Neural-network predictions for known or invented materials:

Within ML-r2SCAN+rVV10, α-HfNI is found to have a phonon free energy at 50 K of 47.3 meV/atom.
Within ML-r2SCAN, Zr3Ni4 (R-3) is found to have a phonon free energy at 50 K of 27.5 meV/atom.
Within ML-r2SCAN, TiFeB15C2 (R3) is found to have a phonon free energy at 50 K of 122.1 meV/atom.
MoCoF6 (P-1) was studied in ML-r2SCAN+U, where its phonon free energy at 50 K equals 52.2 meV/atom.